Source of all values: a machine-learned model estimating the named method's output, not calculations or measurements. Some random noise has been added.

The surrogate HSE06 result for the association energy (neutral defects, positive if bound) of Cu-site Pd complexed with Cu-site Fe (Pd_Cu–Fe_Cu) in cuprite (Cu2O) is 1.50 eV.
The value we adopt for the surrogate r2SCAN+rVV10 film-substrate work of separation (including relaxation, with the impurity remaining on the surface where it is more stable) of ScB2(10-11) covered first with 2.4e14 Si atoms per square centimetre and then with In(101) (remark: this method has passed no lab check, and failed one on pairs that react) is about 1.3 J/m².
Density functional theory with surrogate r2SCAN+rVV10 puts the relaxed adhesion energy (work per area to split the interface, minimized over which surface keeps the impurity) for the Pd(001)-on-Sr-terminated SrHfO3(101) interface carrying a sheet density of 1.1e15 C atoms per cm² (remark: this method failed a lab check: a work of adhesion's change between two substrates) at about 1.3 J/m².
Modelling a single Ga atom replacing Si at the interface of Si(001) with an overlayer of alpha-FeSi2 (remark: an idealized interface) with surrogate r²SCAN, one finds that the interface segregation energy is -0.9 eV.
